## chromium(110) on a Si-terminated lanthanum oxyorthosilicate (010) (X1 oxyorthosilicate type) substrate
ML-r2SCAN+rVV10 with HSE06 band edges results
ΦBn: 1.84 eV